Q: What does ML-DFT-r2SCAN give for melt-quenched amorphous Y-Si-Sr-O-N (cation ratio Y:Si:Sr = 44:40:16, N/(N+O) = 0.05) (remark: a learned potential made the glass)?
A: The predicted gap with tail states is 4.00 eV.

Q: What does ML-DFT-HSE06 give for amorphous Sr37Si33Ta30 oxynitride with 40% N (remark: a learned potential made the glass)?
A: The predicted gap with tail states is 3.62 eV.

Q: What does ML-DFT-HSE06 give for melt-quenched amorphous Sb–Te–S (47 at.% Sb, 44 at.% Te and 9 at.% S) (remark: a learned potential made the glass)?
A: The predicted gap without tail states is 1.27 eV.

Task: estimate the ML-r2SCAN+D3 result for melt-quenched amorphous Ga–Ge–Si–Te (7 at.% Ga, 16 at.% Ge, 2 at.% Si and 75 at.% Te) (remark: a learned potential made the glass).
Answer: predicted gap without tail states 0.94 eV

Q: What does ML-DFT-r2SCAN give for melt-quenched amorphous SrMgScSiOx (Sr:Mg:Sc:Si = 33:26:22:19) (remark: a learned potential made the glass)?
A: The predicted gap with tail states is 3.94 eV.

Q: What does ML-DFT-r2SCAN give for melt-quenched amorphous Si-Ti-O-N (cation ratio Si:Ti = 79:21, N/(N+O) = 0.32) (remark: a learned potential made the glass)?
A: The predicted gap with tail states is 1.97 eV.

Q: What does ML-r2SCAN+D3 give for melt-quenched amorphous Ge–As–Se–S (17 at.% Ge, 38 at.% As, 10 at.% Se and 35 at.% S) (remark: a learned potential made the glass)?
A: The predicted gap without tail states is 1.74 eV.

Q: What does ML-DFT-r2SCAN give for amorphous Si67Mg33 oxynitride with 5% N (remark: a learned potential made the glass)?
A: The predicted gap with tail states is 3.92 eV.

Q: What does ML-DFT-HSE06 give for melt-quenched amorphous Ge–Si–As–Se (35 at.% Ge, 8 at.% Si, 11 at.% As and 46 at.% Se) (remark: a learned potential made the glass)?
A: The predicted gap without tail states is 1.88 eV.

Q: What does ML-r2SCAN+D3 give for melt-quenched amorphous Ge–As–Se (38 at.% Ge, 19 at.% As and 43 at.% Se) (remark: a learned potential made the glass)?
A: The predicted gap without tail states is 1.40 eV.

Task: estimate the ML-DFT-HSE06 result for melt-quenched amorphous LaSiScOx (La:Si:Sc = 43:41:16) (remark: a learned potential made the glass).
Answer: predicted gap with tail states 5.65 eV

Task: estimate the ML-DFT-HSE06 result for amorphous Ga10Te13S77 (remark: a learned potential made the glass).
Answer: predicted gap without tail states 1.91 eV

Task: estimate the ML-DFT-r2SCAN result for melt-quenched amorphous SiMgAlOx (Si:Mg:Al = 53:40:7) (remark: a learned potential made the glass).
Answer: predicted gap with tail states 4.30 eV

Q: What does ML-DFT-HSE06 give for amorphous Se62Ta38 oxynitride with 18% N (remark: a learned potential made the glass)?
A: The predicted gap with tail states is 3.38 eV.

Task: estimate the ML-DFT-HSE06 result for melt-quenched amorphous Ge–Si–As–S (19 at.% Ge, 13 at.% Si, 25 at.% As and 43 at.% S) (remark: a learned potential made the glass).
Answer: predicted gap without tail states 2.28 eV

Task: estimate the ML-DFT-HSE06 result for melt-quenched amorphous SiLaMgOx (Si:La:Mg = 47:32:21) (remark: a learned potential made the glass).
Answer: predicted gap with tail states 5.67 eV